Surrogate-model predictions

ML-HSE06 predicts that Ga on Hf's site next to interstitial O in HfZrO4 (space group Pc) (an ordered alloy) has a charge-conserving binding energy for Ga_Hf(-3) + O_i(-2) → Ga_Hf–O_i(-5) of 0.01 eV.

estimated HSE06 gives a Cu interstitial beside Ti at a Hf site in m-HfO2 a defect-pair binding energy for Ti_Hf(-2) + Cu_i(-1) → Ti_Hf–Cu_i(-3) of -0.08 eV.

surrogate HSE06 predicts that the Ge_Si-Fe_i pair in α-quartz SiO2 (remark: shallow levels aren't counted) has a transition level for +1/0 relative to the VBM of 4.03 eV.

ML-HSE06 predicts that the B interstitial in charge state -1 in β-Ga2O3 has a migration barrier of 1.66 eV.

ML-predicted HSE06 gives a complex of a F atom occupying a Si site and substitutional In on the Si sublattice in silicon (remark: shallow levels aren't counted) a location of ε(+1/0) above the valence band edge of 0.66 eV.

estimated HSE06 gives a Ta_Al substitution next to a N interstitial in alpha-Al2O3 (remark: shallow levels aren't counted) a +3/+2 transition level relative to the CBM (downward) of 6.49 eV.

ML-HSE06 predicts that a nearest-neighbor pair of interstitial Al and Ga replacing an Al atom in wurtzite AlN (space group P63mc) has an association energy for Ga_Al(0) + Al_i(+3) → Ga_Al–Al_i(+3) of 0.26 eV.

ML-predicted HSE06 predicts that substitutional Te on the O site paired with the O_i defect at nearest-neighbour distance in InGaZnO4 (space group P2/m) (an ordered alloy) (remark: shallow levels aren't counted) has a 0/-2 charge-state transition energy above the VBM of 2.64 eV.

ML-predicted HSE06 predicts that Cu on Zr's site next to interstitial C in monoclinic ZrO2 (remark: shallow levels aren't counted) has a location of ε(+3/+2) above the valence band edge of 0.99 eV.

estimated HSE06 gives a single In atom replacing C next to K on the C sublattice in 3C-SiC (space group F-43m) a binding energy, neutral complex from neutral partners of 1.63 eV.

ML-predicted HSE06 predicts that a nearest-neighbor pair of nitrogen replacing an oxygen atom and lanthanum on the zinc site in wurtzite ZnO has an equilibrium binding energy at mid-gap of 0.51 eV.

ML-r2SCAN predicts that diffusing Lu interstitials carrying total charge +3 in Cu2O (space group Pn-3m) (cuprite) has a hopping barrier for long-range diffusion of 0.74 eV.

estimated HSE06 gives the nearest-neighbour pair of the Hf_Ga substitutional defect and a single Se atom replacing As in zinc-blende GaAs a binding energy of the 0 complex of 0.14 eV.

ML-estimated HSE06 predicts that the first-neighbour pair formed by a single Ca atom replacing In and the Ta-on-In substitution in bixbyite In2O3 (space group Ia-3) has a binding energy (positive if they attract) (between neutral defects) of 2.98 eV.

ML-estimated HSE06 predicts that gold migration by the vacancy mechanism in C (space group Fd-3m) (diamond-cubic, on C's site, paired with a vacancy of C, charge -1) has an energy barrier for diffusion (excluding formation) of 9.86 eV.

ML-estimated HSE06 predicts that a nearest-neighbor pair of a Te_Ge substitution and phosphorus in place of one germanium atom in germanium has an energy gain upon P_Ge(+1) + Te_Ge(+2) + e⁻ → P_Ge–Te_Ge(+2) of -0.26 eV.

ML-predicted HSE06 predicts that interstitial Ge in charge state 0 in GaN (wurtzite) has an energy barrier for diffusion (excluding formation) of 1.25 eV.

ML-predicted HSE06 gives an extra, interstitial N atom beside B on the Si site in zinc-blende SiGe (an ordered alloy) a reaction energy gain for B_Si(-1) + N_i(+1) → B_Si–N_i(0) of 0.94 eV.

ML-HSE06 predicts that substitutional Na on the Si site in the first coordination shell of Mo substituting for Hf in HfSiO4 (space group I41/amd) has a complex binding energy, Mo_Hf(+2) + Na_Si(-3) → Mo_Hf–Na_Si(-1) of 2.98 eV.

ML-r2SCAN predicts that Ru_C–V_C pair in rock-salt TiC has a diffusion barrier of 4.91 eV.

estimated HSE06 predicts that Be at an interstitial site adjacent to C at a site normally held by In in ZB InP (remark: shallow levels aren't counted) has a transition level above valence band (+1/-1) of 1.34 eV.

estimated HSE06 predicts that the Ta_Ge substitutional defect immediately neighbouring In on the Ge sublattice in alpha-quartz GeO2 (space group P3121) has a binding energy for E_F pinned at the host's own trapped hole's level of -0.15 eV.

estimated HSE06 predicts that the first-neighbour pair formed by an interstitial Cl atom and substitutional Sc on the O site in bixbyite Sc2O3 has a fixed-charge binding energy (q = +1) of 1.5 eV.